# Surrogate-model predictions for known or invented materials

ML-r2SCAN predicts that hexagonal GaCo₈SbAs₄Pd₈ in P6/mmm, hexagonal has a hyperbolic bandwidth of 0.00 eV.

ML-r2SCAN gives In3As2Se in Immm a hyperbolic bandwidth of 0.00 eV.

ML-r2SCAN predicts that orthorhombic ordered YAs₀.₂₅Sb₀.₇₅ in Cmmm, orthorhombic has a hyperbolic bandwidth of 0.00 eV.

ML-r2SCAN gives tetragonal AgMnCr in I4mm, tetragonal a hyperbolic bandwidth of 0.00 eV.

ML-r2SCAN gives trigonal Au₂TaRh₃Zr₂ in P3m1, trigonal a hyperbolic bandwidth of 0.00 eV.

ML-r2SCAN predicts that tetragonal GaNiCoNb in I-4m2, tetragonal has a hyperbolic bandwidth of 0.00 eV.

ML-r2SCAN gives V2Fe2Cu2NiPt in P2/m a hyperbolic bandwidth of 0.00 eV.

ML-r2SCAN predicts that tetragonal Al₃HfSi in I-4m2, tetragonal has a hyperbolic bandwidth of 0.00 eV.

ML-r2SCAN gives hexagonal V₂ScHf₆ in P6/mmm, hexagonal a hyperbolic bandwidth of 0.00 eV.

ML-r2SCAN gives SrScSi4Pd5Ru6 in Cm a hyperbolic bandwidth of 0.00 eV.

ML-r2SCAN gives orthorhombic RuLaSr in Immm, orthorhombic a hyperbolic bandwidth of 0.00 eV.

ML-r2SCAN predicts that monoclinic Sn₂NiSr₂ in C2/m, monoclinic has a hyperbolic bandwidth of 0.00 eV.

ML-r2SCAN gives orthorhombic Sn₄V₅Nb₅O₃ in Imm2, orthorhombic a hyperbolic bandwidth of 0.00 eV.

ML-r2SCAN predicts that Zr3IrAu2Al3 in P-62m has a hyperbolic bandwidth of 0.00 eV.

ML-r2SCAN predicts that triclinic RuIn₂Zn₁₁Y₃ in P-1, triclinic has a hyperbolic bandwidth of 0.00 eV.

ML-r2SCAN gives tetragonal Rh₂₀Ir₁₂Ag₃GaV₄ in I4/mmm, tetragonal a hyperbolic bandwidth of 0.00 eV.